Rough figures, taken from calculations and perturbed at random.

The short answer is that the approximate HSE06 hybrid DFT binding energy E_b (Al_Mg^+1 + B_Mg^0 ⇌ (Al_Mg-B_Mg)^+1, energy released on pairing) for the aluminum–boron complex (Al_Mg–B_Mg) in magnesium oxide (Fm-3m, cubic) (remark: Al_Mg–B_Mg can rearrange into a lower defect) is -0.18 eV.
The table lists the approximate r2SCAN meta-GGA formation energy of a vacancy for diffusion of nickel-site zinc via nickel vacancies in nickel (Fm-3m, cubic, fcc) as 1.87 eV.
The approximate r2SCAN meta-GGA value of the work of separation W_sep without relaxation for the a-HfO2–crystalline Ta3HfC4 interface, with 2 interfacial O atoms per nm² (remark: a learned potential made the glass) is 4.0 J m-2.
In the approximate HSE06 hybrid DFT description of Cl migration by the interstitial mechanism in InP (F-43m, zinc-blende, charge -1), the migration barrier in all three dimensions is 0.5 eV.
For the activation energy for diffusion (E_a) for diffusion of cobalt-site niobium via cobalt vacancies in cobalt (P63/mmc, hexagonal, hcp), the approximate r2SCAN meta-GGA value is about 2.6 eV.
Turning to perovskite GdGaO3 (110) on top of ε-ZnO2H2 (101) (remark: 4f levels left out), the approximate r2SCAN+rVV10 with HSE06 band edges valence-band edge of GdGaO3 above that of ZnO2H2 amounts to 0.3 eV.
The table lists the approximate PBE0 (+2/+1) level relative to the valence band maximum for Ga on Zr's site in monoclinic ZrO2 (P21/c) (remark: the host may rearrange around Ga_Zr(+1); the host may rearrange around Ga_Zr(+2)) as about 0.34 eV.
Checked the approximate HSE06+SOC valence-band edge of Hg0.25Zn0.75S0.0625Te0.9375 above that of AlSb for Hg0.25Zn0.75S0.0625Te0.9375/AlSb on InAs(110) and got -0.22 eV.
Approximate r2SCAN+rVV10 with HSE06 band edges valence-band edge of PtTeS above that of In2Se3-tet for a bilayer with In2Se3-tet on top of PtTeS (remark: unreliable, as it has next to no gap; this method failed a lab check: barrier for holes): -1.11 eV.
Within approximate HSE06 hybrid DFT, the acceptor ionization energy (0/-1) for the aluminum–niobium complex (Al_Hf–Nb_Hf) in baddeleyite-type hafnium oxide comes to 3.91 eV.
The short answer is that the approximate r2SCAN+rVV10 work of separation (WoS) for trigonal Sb2Te (0001) on top of cubic Nb3Ge (111) is about 2.1 J m-2.
With exchange and correlation described by approximate r2SCAN meta-GGA, the Gibbs energy of GB segregation for Ni alloyed with N (T = 650 K) is -0.78 eV.
